At the ML-r2SCAN+rVV10 level, tantalum lanthanum hafnium oxide glass (Ta₀.₅La₀.₃₆Hf₀.₁₄O₂.₀₇) (remark: a learned potential made the glass) shows a density of 7.6 g/cm³.

At the ML-r2SCAN meta-GGA level, Pd₁₂FSn₃ (P4/mmm, no. 123) shows a plasma frequency of 2.5 eV.